Surrogate-model predictions

surrogate HSE06 run on α-quartz SiO2, interstitial C beside As in place of one Si atom (remark: shallow levels aren't counted) finished: location of ε(-1/-3) above the valence band edge = 6.99 eV
ML-estimated HSE06 run on BN [F-43m], Br on N's site next to Ca on B's site finished: binding energy (positive if they attract) (Br_N(+2) + Ca_B(-1) → Br_N–Ca_B(+1)) = 2.16 eV
ML-HSE06 run on crystalline InGaZnO4, with Ga and Zn ordered in rows, Lu_In-V_O pair finished: binding energy (positive if they attract) (between neutral defects) = -0.24 eV
ML-estimated HSE06 run on β-Ga2O3, interstitial O in the first coordination shell of S substituting for O finished: complex binding energy with E_F at the conduction band's bottom = 0.48 eV
surrogate HSE06 run on bixbyite In2O3, single N interstitial directly beside C on the In sublattice finished: binding energy (positive if they attract) (between neutral defects) = 2.83 eV
surrogate HSE06 run on rutile SnO2 [P42/mnm], Sb on the Sn sublattice paired with the Si_O substitutional defect at nearest-neighbour distance (remark: shallow levels aren't counted) finished: thermodynamic charge transition level (+3/+1) from the valence band = 1.79 eV
ML-HSE06 run on hexagonal GaN, nearest-neighbor pair of substitutional Mn on the Ga sublattice and substitutional Hf on the Ga sublattice (remark: shallow levels aren't counted) finished: +2/+1 level relative to the VBM = 0.41 eV
ML-predicted r2SCAN run on GeO2, Fe interstitial with charge 0, α-quartz finished: diffusion barrier = 0.37 eV
surrogate HSE06 run on rutile (TiO2), 1NN complex of the Na interstitial with the Ti-on-O substitution finished: fixed-charge binding energy for Ti_O(+2) + Na_i(+1) → Ti_O–Na_i(+3) = 0.09 eV
ML-HSE06 run on zinc-blende ZnTe, Co at an interstitial site in the first coordination shell of Re at a site normally held by Zn (remark: shallow levels aren't counted) finished: location of ε(+2/+1) above the valence band edge = 0.68 eV
estimated HSE06 run on orthorhombic Si2N2O, nearest-neighbor pair of interstitial Li and In at a Si site (remark: shallow levels aren't counted) finished: +1/0 charge-state transition energy above the VBM = 0.24 eV
estimated HSE06 run on polar orthorhombic HfO2 [Pca21], Na_Hf substitutional defect as a nearest neighbour of a single As atom replacing Hf finished: E_B (neutral) = 3.66 eV
ML-predicted r²SCAN run on diamond-cubic carbon [Fd3̄m], vanadium hopping between interstitial positions, q=+3 finished: migration barrier = 2.34 eV
estimated HSE06 run on cubic BAs [F-43m], first-neighbour pair formed by O occupying one As site and the Ni interstitial finished: fixed-charge binding energy for O_As(+1) + Ni_i(0) → O_As–Ni_i(+1) = 0.53 eV
ML-estimated HSE06 run on La2O3 [P-3m1], interstitial zirconium diffusion, hexagonal, charge +4 finished: migration barrier = 1.63 eV
surrogate HSE06 run on cubic Sc2O3 [Ia-3], Sc monovacancy immediately neighbouring one Sr atom in place of a host Sc atom finished: binding energy (positive if they attract) (Sr_Sc(-1) + v_Sc(0) → Sr_Sc–v_Sc(-1)) = 0.68 eV
ML-HSE06 run on cubic CaF2, N_F-Te_F complex (remark: shallow levels aren't counted) finished: transition level above valence band (+5/+4) = 1.28 eV
estimated HSE06 run on zinc-blende ZnSe, first-neighbour pair formed by the Ta_Zn substitutional defect and a single F atom replacing Se finished: binding energy at E_F = mid-gap = -0.11 eV
ML-predicted HSE06 run on antiferrodistortive SrTiO3, P on Ti's site next to Re on Ti's site finished: reaction energy gain for P_Ti(+1) + Re_Ti(+1) → P_Ti–Re_Ti(+2) = 0.01 eV
estimated HSE06 run on wurtzite ZnO [P63mc], nearest-neighbour configuration of an extra Cl atom between lattice sites and a vacancy on the Zn sublattice (remark: shallow levels aren't counted) finished: transition level above valence band (0/-1) = 0.88 eV
ML-HSE06 run on Hf0.5Zr0.5O2 in hafnia's polar orthorhombic form, with Hf and Zr in alternate (001) planes, Na_Hf-S_O complex (remark: shallow levels aren't counted) finished: ε(+3/+1) − E_V = 1.74 eV
estimated r2SCAN run on SiC [P63mc], Cl migration by the vacancy mechanism, 4H, on C's site, paired with a vacancy of C, charge -1 finished: migration barrier = 3.9 eV
ML-predicted HSE06 run on LaAlO3 [R-3c], interstitial W diffusion, rhombohedral, charge +3 finished: kinetic barrier to long-range diffusion = 2.19 eV
ML-HSE06 run on m-ZrO2, scandium replacing a zirconium atom paired with a Fe_i interstitial (remark: shallow levels aren't counted) finished: ε(0/-1) referenced to the valence band edge = 3.98 eV